Estimates for ideal, clean interfaces

Pm-3m NbO(100) on Fd-3m ZnRh2O4(100); ML-r2SCAN+rVV10 (remark: this method failed a lab check: work of separation); work of separation: 4.5 J/m²
Fm-3m Co(111)/P63/mmc Ti(10-10); ML-r2SCAN+rVV10; work of separation: 4.9 J/m²